Surrogate-model predictions for real and hypothetical materials.

ML-r²SCAN run on La4RhPt (P4/mmm) finished: reflectivity for light of wavelength 550 nm = 54 %
ML-r²SCAN run on Mg2Zn8CuB2Mo8 (P1) finished: reflectivity for light of wavelength 550 nm = 56 %
ML-r²SCAN run on CuAu₃ (No. 12) finished: reflectivity for light of wavelength 550 nm = 58 %
ML-r²SCAN run on MgPdGa₂ (No. 63) finished: reflectivity for light of wavelength 550 nm = 57 %
ML-r²SCAN run on Hf₂Pt (No. 139) finished: reflectivity for light of wavelength 550 nm = 57 %
ML-r²SCAN run on Ba4In3 (R-3) finished: reflectivity for light of wavelength 550 nm = 53 %
ML-r²SCAN run on Ti₄Cu₃P₆PtS₂ (No. 166) finished: reflectivity for light of wavelength 550 nm = 47 %
ML-r²SCAN run on TiRuPdNi (No. 99) finished: reflectivity for light of wavelength 550 nm = 64 %
ML-r²SCAN run on MnCoRh₆ (No. 123) finished: reflectivity for light of wavelength 550 nm = 74 %
ML-r²SCAN run on Ca3Pd4Hg4 (Immm) finished: reflectivity for light of wavelength 550 nm = 57 %
ML-r²SCAN run on Ti₂Fe₆Re₃Si₂C₃ (No. 187) finished: reflectivity for light of wavelength 550 nm = 54 %
ML-r²SCAN run on Ti₂Co₅Rh (No. 139) finished: reflectivity for light of wavelength 550 nm = 62 %